Estimates, from a fitted model

# ML-estimated band gap [eV]
MnMo2N2S2 is 1.2
DySbSnTe4 is 0.34
CErS2Sb is 1.8
Ce2S5SrZn is 2.3
Nd2SiCO7 is 6.1
In0.9341Cr0.0389Te is 0.53
Tl4HgI5.8Br0.2 is 2.5
KSc0.4La0.6O2 is 5.1
La2P2Rb2Se9 is 2.4
FO4TaTi (C2/c) is 3.3
Cs3O8V2Y is 3.6
Cd0.2Ga0.05Sb0.8Te0.95 is 0.50
Cd0.66Cu10.34V6O26 is 1.8
CdAl3.7Ga0.3As4Se is 2.2
Si0.08Ge0.92Te is 0.69
Hf2.1Zr0.9N4 is 1.5
AsCa2PSe5 is 1.8
Ge0.15Pb0.85Se0.9S0.1 is 0.41
Cs2PdBr3.4Cl0.6 is 1.9
In8S0.42Te14.58 is 1.0
SnH5CI2.53Br0.47N2 is 1.7
AsO3Rb is 4.9
K0.88Rb0.12PbI3 is 2.1
Zn0.98In0.02S is 3.6
Ag2Ge2Hg3S8 is 2.0
Zn0.61Mg0.3825Ni0.0675Fe1.94O4 (Fd-3m) is 1.9
INdO is 4.5
Al0.92In0.08N is 5.1
LuP0.2V0.8O4 is 3.7
MnNa2O3 is 1.9
TmB0.9Eu2.1O6 (C2/c) is 3.3
CsCu2TeS5.52O0.48 is 1.8